Within ML-r2SCAN+rVV10, Ra₅PS₃ in P2₁/m is found to have an estimated band gap of 0.00 eV.

Rh5As2 in P4/mmm was studied in ML-r2SCAN+rVV10, where its estimated band gap equals 0.00 eV.

Within ML-DFT (r2SCAN), TiMnSi in Pnma is found to have an estimated band gap of 0.00 eV.

Within ML-DFT (r2SCAN), Hf4ScAl4N7 in P3m1 is found to have an estimated band gap of 0.00 eV.